| Crystal | Space group | Method | Distance to the next valence band [eV] |
|---|---|---|---|
| Na2PdN4H8 | Pna21 | ML-DFT-r2SCAN | 0.000 |